These calculated values have been blurred a little, so none is exact

At the approximate HSE06 level, the Nb_Hf-Sn_Hf pair in monoclinic HfO2 shows a ε(0/-2) − E_V of 4.76 eV.